Compound, Symmetry, Theory, Result
Ti3Nb4Zn, "R-3m, No. 166", ML-DFT (r2SCAN), width of the hyperbolic region 0.000 eV
Sc2ZnAl2, P4/mbm, ML-DFT (r2SCAN), C11 135 GPa
V4SbRh3F14, P63mc, ML-r2SCAN+U, net magnetic moment μ 0.004 μB per atom
Zr2Ni9Sn4Pt9, "C2, No. 5", ML-DFT (r2SCAN), density of states at the Fermi level 0.576 per eV per atom
SrAgNbO4(001) surface, "P21/m, No. 11", ML-DFT (r2SCAN), filled surface-state level above E_v 0.173 eV
Nb4In3Al, "P4/mmm, No. 123", ML-DFT (r2SCAN), v_m 3.04 km/s
HfSiSe, "P4/nmm, No. 129", ML-DFT (r2SCAN), Debye temperature 327 K
V6MgGe, "Pm-3, No. 200", ML-DFT (r2SCAN), electronic DOS g(E_F) 0.96 per eV per atom